Surrogate-model predictions for known or invented materials (not calculations):

ZnNiMnO9P2 (space group Pnma, no. 62) / ML-r2SCAN+U and HSE06 / ε_ion: 5.1
Sr4AsPF2 (space group P2/m, no. 10) / ML-r2SCAN + spin-orbit coupling / spin-splitting strength α in the conduction band: 0.0000 eV Å
PtP2Se6 (space group R3) / ML-r2SCAN+rVV10 / high-frequency edge of the phonon DOS: 488 1/cm
AgBi5S8 (space group C2/m) / ML-r²SCAN / estimated smallest valence-to-conduction band separation at the same k-point: 1.06 eV
PdLaAs2 (space group R-3m, no. 166) / ML-r²SCAN / C11: 134 GPa
ordered Ga0.5Al0.5Bi (space group R3m, no. 160) / ML-r2SCAN+rVV10 / Debye-averaged speed of sound: 2.19 km/s
ZrRh2S5 (space group P3, no. 143) / ML-r2SCAN+rVV10 / estimated E_g^dir (with SOC): 0.72 eV
Co9Ti2As2S5 (space group I-42d, no. 122) / ML-r²SCAN / interband part of Im ε(ω) at a photon energy of 2 eV: 24.8
junction between Al0.875Ga0.125As0.625P0.375 and Ge, coherently strained to (001)-oriented GaAs / ML-HSE06 + spin-orbit coupling / estimated E_g(Al0.875Ga0.125As0.625P0.375): 1.90 eV
PtLaSr (space group P4/mmm, no. 123) / ML-r²SCAN / average interband ε₂ between 800 and 2500 nm: 23.0
Ba3Sb4Se (space group P2_1/c, no. 14) / ML-r2SCAN + spin-orbit coupling / bandgap (r2SCAN, SOC included): 0.38 eV
PuPtAl (space group Imma) / ML-r²SCAN / unsigned degree of spin polarisation at E_F: 0.4 %
AgSbSe2 (space group I41/amd) / ML-r²SCAN / interband part of Im ε(ω) at a photon energy of 0.5 eV: 46
InSiS3 (space group R-3), at 300 K / ML-r2SCAN+rVV10 / ω at 90% κ_ph accumulation: 89 1/cm
I-42d CuGaSe2 (110) covered by Im-3m Li (100), coincidence cell 2 / ML-r2SCAN+rVV10 / dipole potential step across the interface: -1.42 eV
ordered GaSb0.25As0.75 (space group P-43m, no. 215), Sn atom occupying an As lattice site, growth conditions giving the lowest defect formation energy / ML-r2SCAN+rVV10 with HSE06 band edges (remark: further charges may be stable) / formation energy (charge -1, Fermi level at VBM): 0.98 eV
UTh2Sm2O10 (space group R-3m, no. 166), neutral missing U atom, uranium-rich environment / ML-r²SCAN (remark: 4f moments left out) / change in total magnetic moment: 0.15 Bohr magnetons
Sc2LaCa9 (space group R-3m) / ML-r²SCAN / cohesive energy: 2.51 eV per atom
Sc3MgCr3S8 (space group R-3m, no. 166) / ML-r²SCAN / hyperbolic bandwidth: 0.000 eV
CaAgCsBr4 (space group Imma, no. 74) / ML-r2SCAN+rVV10 / ρ_calc: 4.09 g/cm^3
Ce8MgZn2 (space group C2/m) / ML-r²SCAN / N(E_F): 1.34 per eV per atom
RuCuCrO6 (space group P4_2nm, no. 102), at T = 300 K / ML-r2SCAN+U / percent 4-phonon contribution to τ⁻¹ of heat-carrying phonons: 5.22
SrRbBO3 (space group P2_1/c, no. 14) / ML-r²SCAN / bulk modulus B: 53 GPa
K2S (space group Fm-3m) / ML-r2SCAN and r2SCAN+rVV10 / ε_ion: 2.52